Approximate values from a learned model for materials that may not exist.

Calculations on the Al1 Co3 Ga2 (0001) surface (space group No. 164) with ML-DFT (r2SCAN) yield a surface energy σ of 2.05 J/m^2.